Surrogate-model predictions

When the Ge_Hf–Fe_Si pair in HfSiO4 (#141) is calculated with ML-estimated HSE06, the association energy (positive if bound) for (Fe_Si-Ge_Hf)[1+] formed from Fe_Si[1+] + Ge_Hf[0] is 0.46 eV. When the H_i–Mo_Hf pair in m-HfO2 is calculated with surrogate HSE06, the association energy (positive if bound) for (Mo_Hf-H_i)[1+] formed from Mo_Hf[0] + H_i[1+] is 0.05 eV. When the N_i–Hf_C pair in 4H-SiC is calculated with ML-HSE06, the association energy (positive if bound) for neutral pair from neutral constituents is 0.92 eV. When the Ca_Sc–C_Sc pair in bixbyite Sc2O3 is calculated with ML-predicted HSE06, the association energy (positive if bound) for (C_Sc-Ca_Sc)[4−] formed from C_Sc[3−] + Ca_Sc[1−] is -0.32 eV. When Ag on Zr's site next to Ca on Zr's site in monoclinic ZrO2 (P21/c) is calculated with surrogate HSE06, the association energy (positive if bound) for (Ag_Zr-Ca_Zr)[0] formed from Ag_Zr[0] + Ca_Zr[0] is 0.94 eV. When the Mg_Zn–C_O pair in ZnO is calculated with ML-HSE06, the association energy (positive if bound) for (C_O-Mg_Zn)[4+] formed from C_O[4+] + Mg_Zn[0] is 0.02 eV. We ran surrogate HSE06 on Al on Zn's site next to Hf on Zn's site in zinc-blende ZnSe (F-43m) and found that its association energy (positive if bound) for (Al_Zn-Hf_Zn)[1+] formed from Al_Zn[1+] + Hf_Zn[0] is 0.14 eV. We ran surrogate HSE06 on the V_Ga–Sb_Ga pair in GaN and found that its association energy (positive if bound) for (Sb_Ga-V_Ga)[2+] formed from Sb_Ga[2+] + V_Ga[0] is 0.62 eV. We ran ML-predicted HSE06 on the Li_i–N_Ge pair in Ge and found that its association energy (positive if bound) for EF at the VBM is 0.3 eV. When the Nb_Ga–I_O pair in monoclinic Ga2O3 is calculated with ML-HSE06, the association energy (positive if bound) for (I_O-Nb_Ga)[2+] formed from I_O[1+] + Nb_Ga[1+] is -0.42 eV. We ran surrogate HSE06 on Ge on B's site next to W on B's site in h-BN (P63/mmc) and found that its association energy (positive if bound) for (Ge_B-W_B)[2+] formed from Ge_B[1+] + W_B[1+] is -0.41 eV. We ran ML-predicted HSE06 on P on O's site next to Si on Zn's site in InGaZnO4 (P2/m) (an ordered alloy) and found that its association energy (positive if bound) for (P_O-Si_Zn)[7+] formed from P_O[5+] + Si_Zn[2+] is -2.46 eV. We ran ML-HSE06 on the Ni_i–C_N pair in AlN and found that its association energy (positive if bound) for neutral pair from neutral constituents is 2.3 eV. When As on S's site next to Ta on Mo's site in 2H-MoS2 (P63/mmc) is calculated with ML-predicted HSE06, the association energy (positive if bound) for EF at the VBM is 0.29 eV. We ran ML-predicted HSE06 on the Ge_i–Cl_i pair in argutite (GeO2) and found that its association energy (positive if bound) for EF at the VBM is -1.05 eV. When the Fe_Ga–Be_Ga pair in GaAs is calculated with estimated HSE06, the association energy (positive if bound) for (Be_Ga-Fe_Ga)[1−] formed from Be_Ga[1−] + Fe_Ga[0] is 0 eV. We ran ML-estimated HSE06 on the Zn_Be–Y_Be pair in bromellite (BeO) and found that its association energy (positive if bound) for (Y_Be-Zn_Be)[1−] formed from Y_Be[1−] + Zn_Be[0] is 1.66 eV. We ran ML-predicted HSE06 on F on O's site next to Mn on In's site in bixbyite In2O3 (Ia-3) and found that its association energy (positive if bound) for Fermi level at the host's own trapped hole's level is -0.77 eV. We ran estimated HSE06 on Mg on C's site next to Pd on C's site in C (Fd-3m) and found that its association energy (positive if bound) for (Mg_C-Pd_C)[1+] formed from Mg_C[1+] + Pd_C[0] is 6.23 eV. We ran ML-estimated HSE06 on the Y_Zr–W_Zr pair in HfZrO4 (#7) (chemically ordered alloy) and found that its association energy (positive if bound) for (W_Zr-Y_Zr)[2−] formed from W_Zr[1−] + Y_Zr[1−] is -0.11 eV. When the Fe_i–Cl_Se pair in 2H-WSe2 (#194) is calculated with estimated HSE06, the association energy (positive if bound) for (Cl_Se-Fe_i)[0] formed from Cl_Se[0] + Fe_i[0] is 0.36 eV. We ran ML-predicted HSE06 on Al on W's site next to C on W's site in 2H-WS2 (P63/mmc) and found that its association energy (positive if bound) for (Al_W-C_W)[2−] formed from Al_W[1−] + C_W[1−] is 0.42 eV. We ran ML-predicted HSE06 on the Sn_In–Ca_In pair in InP and found that its association energy (positive if bound) for EF at midgap is 0.3 eV. When the Mg_i–La_Mg pair in MgO is calculated with estimated HSE06, the association energy (positive if bound) for (La_Mg-Mg_i)[1+] formed from La_Mg[1+] + Mg_i[0] is 0.53 eV. We ran ML-estimated HSE06 on Ta on Sn's site next to interstitial Mn in alpha-SnO (P4/nmm) and found that its association energy (positive if bound) for EF at the CBM is -0.01 eV.